A fitted model's guesses.

[ML-r²SCAN with hybrid band edges] 4H-SiC channel with a Ta0.6Ge0.4Te2.3 dielectric (remark: a learned potential made the glass; this method failed a lab check): electron tunneling barrier = 0.44 eV
[ML-r²SCAN with hybrid band edges] gallium arsenide channel with a Sc0.6Tb0.4O1.5 dielectric (remark: a learned potential made the glass; this method failed a lab check; 4f levels left out): electron tunneling barrier = 1.96 eV
[ML-r²SCAN with hybrid band edges] 1L molybdenum diselenide channel with a Ta0.6Ti0.4O2.3 dielectric (remark: a learned potential made the glass; this method failed a lab check): electron tunneling barrier = 0.39 eV
[ML-r²SCAN with hybrid band edges] SiGe channel with a B0.9Al0.1O1.5 dielectric (remark: a learned potential made the glass; this method failed a lab check): electron tunneling barrier = 4.04 eV
[ML-r²SCAN with hybrid band edges] amorphous B0.7Al0.3O1.5 on GaN (remark: a learned potential made the glass; this method failed a lab check): electron tunneling barrier = 4.30 eV
[ML-r²SCAN with hybrid band edges] 1L tungsten diselenide channel with a Sc0.8Ba0.2O1.4 dielectric (remark: a learned potential made the glass; this method failed a lab check): electron tunneling barrier = 2.67 eV
[ML-r²SCAN with hybrid band edges] 4H-SiC channel with an Al0.8Zr0.2O1.37N0.15 dielectric (remark: a learned potential made the glass; this method failed a lab check): electron tunneling barrier = 0.90 eV
[ML-r²SCAN with hybrid band edges] 1L tungsten diselenide channel with a Hf0.8Y0.2O1.9 dielectric (remark: a learned potential made the glass; this method failed a lab check): electron tunneling barrier = 1.81 eV
[ML-r²SCAN with hybrid band edges] germanium channel with an Al0.7Zr0.3S1.2N0.3 dielectric (remark: a learned potential made the glass; this method failed a lab check): electron tunneling barrier = 1.61 eV
[ML-r²SCAN with hybrid band edges] indium phosphide channel with a Hf0.9La0.1O1.95 dielectric (remark: a learned potential made the glass; this method failed a lab check): electron tunneling barrier = 2.65 eV
[ML-r²SCAN with hybrid band edges] Ga2AsSb channel with a Ho0.7Hf0.3O1.65 dielectric (remark: a learned potential made the glass; this method failed a lab check; 4f levels left out): electron tunneling barrier = 2.42 eV
[ML-r²SCAN with hybrid band edges] gallium nitride channel with a Ti0.8Nd0.2O1.38N0.35 dielectric (remark: a learned potential made the glass; this method failed a lab check; 4f levels left out): electron tunneling barrier = 0.42 eV
[ML-r²SCAN with hybrid band edges] amorphous Si2Y2O7 on 4H-SiC (remark: a learned potential made the glass; this method failed a lab check): electron tunneling barrier = 1.59 eV
[ML-r²SCAN with hybrid band edges] amorphous Mg2Nb2O7 on Si (remark: a learned potential made the glass; this method failed a lab check): electron tunneling barrier = 0.63 eV
[ML-r²SCAN with hybrid band edges] 1L tungsten disulfide channel with a Zr0.4Si0.6O2 dielectric (remark: a learned potential made the glass; this method failed a lab check): electron tunneling barrier = 1.97 eV
[ML-r²SCAN with hybrid band edges] germanium channel with a La0.6Mg0.4O1.3 dielectric (remark: a learned potential made the glass; this method failed a lab check): electron tunneling barrier = 2.75 eV